Pnma Ni2Ge(100) on Pnma GeSe(100)
functional: ML-r2SCAN+rVV10
remark: this method failed a lab check
ideal work of separation (W$_{sep}$): 1.59 J/m²

C$_{13}$H$_{12}$O$_{2}$S$_{2}$ (P$\bar{1}$), S diffusion via vacancies, ion charge: 2, path: the easiest
functional: ML-r2SCAN+U on a learned potential's paths
barrier height for migration: 0.97 eV

LaNbSn$_{2}$ (Pmmm)
functional: ML-r²SCAN
plasma energy ħω_p: 3.38 eV

NiReB$_{8}$ (P$\bar{6}$m2)
functional: ML-r²SCAN
predicted E$_{g}$: 0.00 eV

K$_{3}$Dy$_{4}$Tl$_{10}$In$_{3}$Se$_{14}$ (C2)
functional: ML-r2SCAN+rVV10
electron effective mass m*: 0.48 mₑ

Na$_{3}$Bi$_{14}$ (P$\bar{3}$m1)
functional: ML-r2SCAN+rVV10
formation enthalpy: -0.08 eV/atom

Tl(0001) on WO3(001) (monoclinic tungsten trioxide structure)
functional: ML-r2SCAN+rVV10
remark: this method failed a lab check
separation work: 0.70 J/m²

ScTiP (Pmc2$_{1}$)
functional: ML-r²SCAN
G: 82 GPa